# Surrogate-model predictions for possibly hypothetical materials (not simulated directly)

an ML model of a dielectric-dependent hybrid + SOC gives the junction between PbSn$_{x}$Ti$_{1-x}$O$_{3}$ (x = 0.25) and KTaO$_{3}$ (substrate: PrScO$_{3}$(001)) (remark: this method failed a lab check) a conduction band offset (KTaO$_{3}$ relative to PbSn$_{0.25}$Ti$_{0.75}$O$_{3}$) of 0.29 eV.
ML-r2SCAN with HSE06's shift predicts that a-Si-Mg-Ta-O (cation ratio Si:Mg:Ta = 80:13:7) (remark: a learned potential made the glass; this method failed a lab check) has an estimated E$_{Tauc}$ of 5.72 eV.
ML-HSE06 + SOC gives the junction between CdTe and Hg$_{0.5}$Zn$_{0.25}$Mg$_{0.25}$Te (substrate: CdTe(001)) (remark: this method failed a lab check) a valence band offset (CdTe relative to Hg$_{0.5}$Zn$_{0.25}$Mg$_{0.25}$Te) of -0.15 eV.
ML-r2SCAN with HSE06 band edges predicts that N$_{\mathrm{O}}$ in ordered Hf$_{0.75}$Ti$_{0.25}$O$_{2}$ (space group I$\bar{4}$2m) (growth conditions giving the lowest defect formation energy) (remark: further charges may be stable) has a formation energy for E$_{F}$ in the middle of the band gap of 1.59 eV.
ML-r2SCAN+U+rVV10 gives Al$_{2}$(C$_{2}$O$_{4}$)(HAsO$_{4}$)$_{2}$·4H$_{2}$O (space group P2$_{1}$/c) an effective mass of holes of 12.5 m₀.
ML-HSE06 + SOC gives CdS0.1875Se0.8125/In0.125Ga0.875As0.3125Sb0.6875 on In0.375Al0.625As(001) (remark: this method failed a lab check) a conduction band offset (In$_{0.125}$Ga$_{0.875}$As$_{0.3125}$Sb$_{0.6875}$ relative to CdS$_{0.1875}$Se$_{0.8125}$) of 0.61 eV.
ML-r2SCAN+rVV10 gives Na$_{3}$Po$_{7}$Rb$_{3}$Te$_{14}$ (01$\bar{1}$5) (space group R$\bar{3}$) an ionization energy of 4.69 eV.
ML-DFT-r2SCAN predicts that the IrSn$_{2}$–3C-SiC(001) interface has a γ$_{int}$ of 1.51 J/m^2.
ML-DFT-r2SCAN gives Cd$_{3}$Cs$_{4}$Ge$_{2}$Hg$_{3}$Se$_{12}$ (space group C2/c) a shear modulus G of 9.8 GPa.
ML-r2SCAN with hybrid band edges predicts that a film of amorphous Al$_{0.5}$Ga$_{0.5}$O$_{1.09}$N$_{0.27}$ on GaN (remark: a learned potential made the glass; this method failed a lab check) has a conduction band offset (Al$_{0.5}$Ga$_{0.5}$O$_{1.09}$N$_{0.27}$ relative to GaN) of 1.09 eV.
ML-r2SCAN+rVV10 with HSE06 band edges predicts that the PbF$_{2}$(111)/Al(001) interface has an electron Schottky barrier of 1.80 eV.
ML-r2SCAN+rVV10 with HSE06 band edges predicts that the V(110)/1L PbI$_{2}$ junction (remark: this method failed a lab check) has an electron Schottky barrier of 1.10 eV.